These notes report only estimates from a machine-learned model of what the named methods would give, not calculations or measurements. Some random noise has been added.

For the binding energy (neutral pair relative to its separate neutral parts, positive if bound) for the nearest-neighbour pair of one La atom in place of a host Al atom and Sb occupying one As site in zinc-blende AlAs, the ML-estimated HSE06 value is 0.21 eV.
In this work, the total vacancy-dopant binding energy for a vacancy whose nearest neighbours include two Ge and two Se in Si (remark: all defects neutral) at the ML-estimated HSE06 level is 6.40 eV.
The work of separation (relaxed separated slabs minus the joined interface, per unit area, with the impurity on its preferred side) that ML-estimated r2SCAN assigns to an overlayer of Cr(110) on Ti-ended Ti5Si3(0001) (Mn5Si3 structure) with 9.1 S atoms per square nanometre at the buried interface (remark: not checked against measurements) is about 2.03 J/m2.
Method: ML-estimated HSE06; property: binding energy (energy released when two neutral defects form a neutral pair); structure: ZnO (P63mc) containing a single Sb atom replacing O and In at a site normally held by Zn as nearest neighbours; value: about 1.0 eV.
Next is the Ag(111)/tugarinovite-type MoO2(010) stack with Mn at 12.1 atoms per nm² between the layers (remark: not checked against measurements), where ML-estimated r2SCAN puts the relaxed interfacial work of separation at about 2.25 J/m².
The ML-estimated r2SCAN value of the relaxed separation work (lower of the values for leaving the impurity on the film or on the substrate) for the In(101)-on-LiNbO3(11-20) (lithium niobate structure) interface carrying S at 3/4 monolayer coverage (remark: not checked against measurements) is 0.5 J/m2.
For the pair stabilization energy (energy saved by combining two neutral defects into a neutral complex) for the 1NN complex of Cr occupying one La site with the Sc_i defect in La2O3, the ML-estimated HSE06 value is 2.38 eV.
The ML-estimated HSE06 number for the pair binding energy (neutral charge states, negative if unbound) of a single vanadium adatom next to the Sn_W substitutional defect in monolayer WSe2 is 3.2 eV.
If you need the interface segregation energy (referenced to the dopant inside the semiconductor, negative if the best interface site attracts it) for an interface between amorphous Ga2O3 and Si(001) containing Be substituting for Si (remark: an idealized interface; a learned potential made the glass), ML-estimated r2SCAN gives about -1.56 eV.
We report the ML-estimated HSE06 pair dissociation energy (energy needed to split the neutral pair into isolated neutral defects) for the Ti interstitial and Au at an interstitial site on neighbouring sites in litharge-type SnO as about 0.6 eV.
